Every entry in this file is a machine-learned estimate of what the listed functional would return, not a calculated or measured result. Some random noise has been added.

Within the ML-estimated DFT-HSE06 approximation, the sequential binding energy (energy with which the preformed neutral cluster holds one further neutral interstitial) for the vacancy-dopant cluster Mg4V in diamond-cubic Ge after capturing the Nb interstitial takes the value 2.2 eV.
Result for Na on Si's site next to Zr on Si's site in diamond cubic Si (Fd-3m), ML-estimated DFT-HSE06 level, binding energy (positive if they attract) (between neutral defects): about 2.5 eV.
Next is the Re–Cd complex (Re_{Ge}–Cd_{Ge}) in zinc blende GeSi (an ordered alloy), where ML-estimated DFT-HSE06 puts the complex binding energy (positive means attraction) for neutral defects at about 0.6 eV.
For reference, the ML-estimated DFT-HSE06 interstitial trapping energy for a monovacancy with three S substituted in its first shell in Si after capturing one F atom in an interstitial position (remark: all defects neutral) is about 3.6 eV.
This section concerns Sr on Ge's site next to interstitial H in diamond-cubic Ge (Fd-3m), whose pair binding energy (neutral defects, isolated defects minus complex) in ML-estimated DFT-HSE06 is 1.86 eV.
ML-estimated DFT-HSE06 puts the pairing energy for neutral defects (isolated defects minus complex) for the zirconium–barium complex (ZrSi–BaSi) in zinc-blende Si0.5Ge0.5 (an ordered alloy) at 1.4 eV.
For reference, the ML-estimated DFT-HSE06 capture energy (drop in energy on adding one neutral interstitial to the neutral cluster) for the Ag_i defect bound to a vacant site bordered by two P in substitutional positions in diamond cubic Si (Fd-3m) is 4.35 eV.
We consider an extra Li atom between lattice sites held at the SnV complex in diamond cubic Si (Fd-3m), for which the ML-estimated DFT-HSE06 trap binding energy (last interstitial only, all species neutral, positive if trapped) is 1.5 eV.
For the F–N complex (F_i–N_i) in zinc-blende SiGe (atomically ordered alloy), the pair binding energy (neutral pair from neutral constituents, positive if bound) at the ML-estimated DFT-HSE06 level of theory is 1.8 eV.
Turning to a substitutional barium impurity neighboring a substitutional iron impurity in diamond cubic Si, the ML-estimated DFT-HSE06 complex binding energy (neutral defects, energy cost of separating the pair) amounts to about 1.6 eV.
Property: binding energy of the added interstitial; system: one O atom in an interstitial position bound to a complex of one vacancy and two Te on adjoining lattice sites in Si-I (remark: all defects neutral); ML-estimated DFT-HSE06 value: 2.49 eV.
The value we adopt for the ML-estimated DFT-HSE06 binding energy for neutral pair from neutral constituents (> 0 is attractive) of a complex of Bi at the Si position and Ag at the Ge position (BiSi–AgGe) in zinc-blende SiGe (modeled as an ordered alloy) is 1.7 eV.
Q: What is the ML-estimated DFT-HSE06 total association energy (energy released when the vacancy and all dopants come together, all species neutral) for the vacancy-dopant cluster P2ZnV in diamond cubic Si? A: about 5.37 eV.
The short answer is that the ML-estimated DFT-HSE06 E_bind (neutral defects, positive if bound) for a nearest-neighbor H_i–S_i pair in zinc blende Si0.5Ge0.5 (an ordered alloy) is about 0.88 eV.
The value we adopt for the ML-estimated DFT-HSE06 binding energy (positive if they attract) (between neutral defects) of Pd_Ge-Nb_Ge in Ge is 1.34 eV.
The value we adopt for the ML-estimated DFT-HSE06 incremental binding energy (separate cluster and interstitial minus the combined complex, all neutral) of the Cr interstitial trapped by the N4V complex in diamond cubic silicon (Fd-3m, no. 227) is 0.0 eV.
With exchange and correlation described by ML-estimated DFT-HSE06, the binding energy (positive if they attract) (between neutral defects) for Nb incorporated on the Ge sublattice complexed with Fe at an interstitial site in zincblende SiGe (ordered alloy phase) is 1.6 eV.
